Estimates from a network trained on simulations for known or invented materials (not first-principles results).

a-La₂O₃-Al₂O₃-SiO₂ (33.3 mol% SiO₂ and 29.2 mol% Al₂O₃, balance La₂O₃) was studied in ML-r²SCAN (remark: a learned potential made the glass), where its energy of formation equals -3.40 eV per atom.

an Al₀.₃₇₅Ga₀.₆₂₅P₀.₅Sb₀.₅/MgS₁₋ₓSeₓ (x = 0.125) heterostructure, (110) orientation, at the in-plane lattice constant of GaAs was studied in ML-HSE06 with spin–orbit coupling (remark: this method failed a lab check), where its VBO (Al₀.₃₇₅Ga₀.₆₂₅P₀.₅Sb₀.₅ relative to MgS₀.₈₇₅Se₀.₁₂₅) equals 2.54 eV.

Substitutional arsenic on the oxygen site in RbCr₃O₈ (C2/m) was studied in an ML model of the study of a defect (r²SCAN, against HSE06's band edges) (remark: further charges may be stable), where its formation energy of the defect with the Fermi level at mid-gap, under growth conditions that favour it equals 3.51 eV.

CaY2Sn9 (P4/mmm) was studied in ML-r²SCAN, where its shear modulus G equals 20.8 GPa.

amorphous SiO2/HfO2 with an oxide layer of 50% Ge and 50% Sm was studied in ML-r²SCAN (remark: a learned potential made the glass; this method failed a lab check; the HfO2 is largely crystalline), where its threshold voltage shift equals -0.263 V.

Within ML-r²SCAN, the (010) surface of C4H11NO4 (Pca21) is found to have a valence band maximum below the vacuum level of 5.79 eV.

Within ML-r²SCAN+rVV10 with HSE06 band edges, MoSi₂N₄ monolayer in contact with TaS₂ (remark: this method failed a lab check) is found to have an n-type Schottky barrier of 1.99 eV.

the Mn₂Zn₇Ga₂(001) surface (P4₁2₁2) was studied in ML-r²SCAN, where its workfunction equals 4.28 eV.